# Machine-learning estimates for materials that may not exist (not calculations)

[ML-DFT (r2SCAN)] ScCu4Rh4 (space group No. 139): mass density = 10 g/cm3
[ML-r²SCAN+rVV10] Mo (110) deposited on RuB2 (110): interlayer distance at the interface = 1.8 Å
[ML-r²SCAN+U] VO(TeO3) (space group No. 14): volume scaling exponent of the magnetic moment = 0.2
[ML-DFT (r2SCAN)] Sr5PbS6 (space group No. 12): r²SCAN bandgap excluding SOC = 3.0 eV
[ML-r²SCAN+rVV10] Sr6WO6(BO3)2 (space group Cmcm): SOC-corrected cohesive energy = 6.3 eV/atom
[ML-r²SCAN+rVV10] YScO3 (100) with a Sr2SnS4 (100) overlayer: shortest interatomic distance across the interface = 2.4 Å
[ML-DFT (r2SCAN)] KZn4As3 (space group No. 5): hole effective mass along c = 0.9 m0
[ML-DFT (r2SCAN)] HfPt4Mg (space group No. 216): longitudinal elastic wave velocity (v_l) = 4.4 km/s
[ML-r²SCAN shifted to the HSE06 gap] Li2TlAl3F12 (space group R-3m): Abbe coefficient = 62
[ML-DFT (r2SCAN)] LaTmNb2V2B12 (space group No. 160): ε″ (interband, 0.5 eV) = 58
[ML-r²SCAN+rVV10] TlSrTaSe4 (space group No. 14): SOC-corrected cohesive energy = 4.3 eV/atom
[ML-DFT (r2SCAN)] La6RuPd2 (space group No. 14): elastic constant C66 = 13 GPa